# Properties predicted by machine learning for known or invented materials

| Crystal | Space group | System | Method | Remark | Transition level above valence band (+1/0) [eV] |
|---|---|---|---|---|---|
| trigonal InSiTe₃ | P3̄1m, #162 | iodine-on-tellurium substitution | ML-HSE06 | further charges may be stable | 1.0 |